# ML estimates for known or invented materials (not calculations)

- Ag(001) on TaC(001) (rock salt structure): ML-r²SCAN+rVV10 (remark: this method failed a lab check) work of separation 1.67 J/m²
- Y27Sb12As4 (space group C2/m): ML-r²SCAN, quasi-harmonic to first order mean linear thermal expansion at 300 K by r2SCAN 11.0 10⁻⁶/K
- SrSb2O6 (space group P-31m), O-site vacancy (VO), in the growth that favours it most: ML-r²SCAN with HSE06 band edges (remark: further charges may be stable) formation energy with Fermi level in mid gap 1.40 eV
- AuCu on a Si(110) substrate: ML-r²SCAN with HSE06 band edges (remark: this method failed a lab check) electron barrier 0.66 eV